Within ML-r2SCAN and r2SCAN+rVV10, MgZnTe$_2$ (Cm) is found to have a highest polar longitudinal frequency of 292 cm-1.